* YGa contact on AlGaSb2(001): ML-r²SCAN interface energy per unit area -0.1 J m-2
* Sc3Si5 on Ga2AsP(001): ML-r²SCAN interface energy per unit area 0.1 J m-2
* HfMo2 contact on GaAs(110): ML-r²SCAN interface energy per unit area 0.5 J m-2
* CoSi on GaP(110): ML-r²SCAN interface energy per unit area 1.8 J m-2